Estimates, from a fitted model

At 300 K, TaTi₀.₁₉₈Cr₀.₇₉₂ has an ML-estimated Young's modulus of 184 GPa.